Learned estimates of DFT results for real and hypothetical materials (not simulated directly).

When strontium copper tellurate (I4/mmm) is calculated with ML-r2SCAN, the effective mass of holes in the c direction is 1.68 m_0.